Estimated by a model fitted to DFT

{"compound": "fcc Cu(111)/trigonal ZrTe2(0001)", "method": "surrogate r2SCAN+rVV10", "work of separation [J m⁻²]": 1.15}